A machine-learned model estimated all of the following values to approximate the stated functional; they are not calculations or measurements. Some random noise has been added.

The ML-DFT-r2SCAN data give the bulk-to-interface transfer energy (dopant energy at the best interface site minus that in the semiconductor) for P substituting for Si at the interface between Y5Ge3 (Mn5Si3 type) and Si(111) (remark: an idealized interface) as about -1.41 eV.
Note that the ML-DFT-r2SCAN solute segregation energy (energy with the dopant at its preferred interface site less that with it in the semiconductor) for a single Nb interstitial at the interface between amorphous La0.6Al0.4O1.5 and Ge(001) (remark: an idealized interface; a learned potential made the glass) is about -5.0 eV.
The ML-DFT-r2SCAN data give the best-site segregation energy (interface minus semiconductor interior) for one S atom in an interstitial position at the Si(001) face beneath a layer of Nb (remark: an idealized interface) as -2.00 eV.
For reference, the ML-DFT-r2SCAN interface segregation energy for the Ta2Si (CuAl2 type)/SiGe(001) heterointerface hosting the Ag interstitial (remark: an idealized interface) is -2.2 eV.
System: one C atom in place of a host Ge atom at the boundary between Ge(111) and a film of Ti2Ga3 (remark: an idealized interface); functional: ML-DFT-r2SCAN; segregation energy (best interface site versus semiconductor bulk, negative values favour pile-up): -1.0 eV.
Entry for the V3Si (A15)/SiGe(001) interface with one Bi atom in place of a host Si atom (remark: an idealized interface): ML-DFT-r2SCAN dopant segregation energy = -0.6 eV.
With ML-DFT-r2SCAN, the segregation energy (minimum dopant energy over interface sites minus its energy within the semiconductor) for the Be_Si substitutional defect at an interface site in the Mo3P (relaxed from COD 4333614)/Si(111) stack (remark: an idealized interface) is -2.31 eV.
